Calculated results with some random noise added

indium gallium zinc oxide InGaZnO₄ [P2/m, No. 10], vacancy–Zn complex (VIn–ZnGa), long-range-ordered alloy; approximate HSE06 (remark: Zn_Ga–v_In can rearrange into a lower defect); binding energy (positive if they attract) (Zn_Ga(-1) + v_In(-2) → Zn_Ga–v_In(-3)) 0.11 eV
zinc-blende InP, vacancy–Si complex (VIn–SiIn); approximate HSE06 (remark: Si_In–v_In can rearrange into a lower defect); transition level below conduction band (-1/-2) 0.54 eV
cubic CdTe, Cl–Ag complex (ClTe–AgCd); approximate HSE06; binding energy (positive if they attract) (Ag_Cd(-1) + Cl_Te(+1) → Ag_Cd–Cl_Te(0)) 0.44 eV
c-In₂O₃, Zn–Si complex (ZnIn–SiIn); approximate HSE06 (remark: the host may rearrange around Si_In–Zn_In(+2); the host may rearrange around Zn_In(+1)); binding energy (positive if they attract) (Si_In(+1) + Zn_In(+1) → Si_In–Zn_In(+2)) 0.49 eV
alpha-GaN, vacancy–Sc complex (VGa–ScGa); approximate HSE06 (remark: Sc_Ga–v_Ga can rearrange into a lower defect); transition level below conduction band (0/-1) 2.23 eV
wurtzite AlN [P63mc], Zn on Al's site next to a vacancy of Al; approximate HSE06 (remark: Zn_Al–v_Al(-4) may not be converged; Zn_Al–v_Al can rearrange into a lower defect; v_Al can rearrange into a lower defect); binding energy (positive if they attract) (Zn_Al(-1) + v_Al(-3) → Zn_Al–v_Al(-4)) -1.51 eV
4H-SiC, Si–Mg complex (SiC–MgSi); approximate HSE06 (remark: Mg_Si–Si_C(+4) may not be converged); binding energy (positive if they attract) (Mg_Si(+1) + Si_C(+1) + 2 h⁺ → Mg_Si–Si_C(+4)) 4.86 eV
α-quartz SiO2 [P3221], Hf on Si's site next to N on O's site; approximate HSE06; binding energy (positive if they attract) (Hf_Si(0) + N_O(-1) → Hf_Si–N_O(-1)) -0.46 eV
monoclinic HfO₂ [P2₁/c, No. 14], interstitial Ti diffusion, 4+ charge state; approximate r²SCAN; migration barrier (along [1 0 1]) 2.82 eV
ordered zinc-blende Si₀.₅Ge₀.₅ [F4̄3m, No. 216], interstitial Sn diffusion, neutral charge state; approximate HSE06; migration barrier (in all three dimensions) 1.21 eV
cassiterite (SnO₂), Ta–N complex (TaSn–NO); approximate HSE06; binding energy (positive if they attract) (N_O(0) + Ta_Sn(+1) → N_O–Ta_Sn(+1)) -0.22 eV
C [Fd3̄m, No. 227], H–Ge complex (Hᵢ–Ge_C); approximate HSE06 (remark: Ge_C–H_i(0) is lower with its parts further apart); binding energy (positive if they attract) (Ge_C(0) + H_i(0) → Ge_C–H_i(0)) -0.39 eV
HfZrO4 [Pc], W on Hf's site next to a vacancy of Zr, an ordered alloy; approximate HSE06 (remark: some electrons of W_Hf–v_Zr(-8) may be the host's own; W_Hf–v_Zr(-8) may not be converged; the host may rearrange around W_Hf–v_Zr(-8); some electrons of W_Hf(-4) may be the host's own; v_Zr can rearrange into a lower defect; a level of W_Hf–v_Zr may be missing); binding energy (positive if they attract) (W_Hf(-4) + v_Zr(-4) → W_Hf–v_Zr(-8)) -1.46 eV
cubic Y₂O₃, Zr–Ca complex (ZrY–CaY); approximate HSE06; transition level above valence band (-1/-2) 6 eV
zircon-type ZrSiO₄ [I4₁/amd, No. 141], interstitial Ta diffusion, 5+ charge state; approximate r²SCAN; migration barrier (along [0 0 1]) 1.49 eV
sinoite (Si₂N₂O), oxygen divacancy (VO–VO); approximate HSE06; binding energy (positive if they attract) (v_O(0) + v_O(0) → v_O–v_O(0)) 0.28 eV